AlSr(SO4)(OH) (space group I-4) was studied in ML-DFT-r2SCAN, where its G-modulus equals 29 GPa.
Within ML-DFT-HSE06, AlRuTe₃ (space group #11) is found to have a predicted energy gap of 0.0 eV.
Sn₃P₄ (space group #215) (temperature: 300) was studied in ML-DFT-r2SCAN, where its isotopically pure average lattice thermal conductivity at 300 K (r2SCAN, BTE) equals 20 W m-1 K-1.
amorphous (La₂O₃)₀.₂₅₄(HfO₂)₀.₄₆₂(Al₂O₃)₀.₁₄₆(Ta₂O₅)₀.₁₃₈ was studied in ML-r²SCAN+rVV10 (remark: a learned potential made the glass), where its E_form equals -3.6 eV atom⁻¹.
W₃₁In (space group #225) was studied in ML-DFT-r2SCAN, where its G-modulus equals 156 GPa.
Within ML-DFT-r2SCAN, the Re₃Mn–HfSiO₄ interface, with 4.5 O/nm² at the interface (remark: a learned potential made the glass; this method failed a lab check) is found to have an effective metal work function of 4.8 eV.
SrNaPS4 (space group I-4) was studied in ML-DFT-HSE06, where its electronic contribution to the dielectric constant equals 3.9.
Within ML-DFT-HSE06, amorphous (Ta₂O₅)₀.₄₂(SiO₂)₀.₄₇₃(Al₂O₃)₀.₁₀₇ (remark: a learned potential made the glass) is found to have a predicted band gap E_g including band-tail states of 4.8 eV.
Within ML-DFT-r2SCAN, amorphous Si₉Se₅₂S₃₉ (at.%) (remark: a learned potential made the glass) is found to have a static dielectric constant ε_0 of 6.1.
Within ML-DFT-r2SCAN, PrTaO₄ (space group #14) is found to have an electronic contribution to the dielectric constant of 4.7.
Within ML-r²SCAN with HSE06's shift, amorphous As₅₄Te₃₀Se₁₆ (at.%) (remark: a learned potential made the glass; this method failed a lab check) is found to have a predicted Tauc gap of 0.8 eV.
Rb(H₂SO₄)(HSO₄) (space group #14) (at a temperature of 300 K) was studied in ML-r²SCAN+U, where its lattice thermal conductivity κ_l in the absence of isotopic disorder equals 0.8 W m-1 K-1.
TaPO₄ (space group #2) was studied in ML-DFT-r2SCAN, where its effective mass (holes) equals 2.0 m_0.
Within ML-r²SCAN+rVV10, amorphous Si₅₆Te₃₂Se₁₂ (at.%) (remark: a learned potential made the glass) is found to have a density (d) of 3.7 g cm⁻³.
Within ML-DFT-r2SCAN, BP(001) with a Rh₃Te₂ overlayer is found to have an interfacial energy γ of 0.6 J m-2.
Within ML-DFT-r2SCAN, Sc₃Co₇B₂ (space group #115) is found to have a G-modulus of 75 GPa.